Machine-learning estimates, not calculations

Within ML-estimated HSE06, an extra N atom between lattice sites next to substitutional B on the Hf site in monoclinic HfO2 in P21/c is found to have a binding energy of the pair in charge state +4 of 3.05 eV.